Properties predicted by machine learning for real and hypothetical materials (not simulated directly)

tetragonal LaScGa2 in P4/mmm by ML-r2SCAN => plasma frequency 3.97 eV
hexagonal ZnGeBiAs in P-6m2 by ML-r2SCAN+rVV10 => plasma frequency 2.96 eV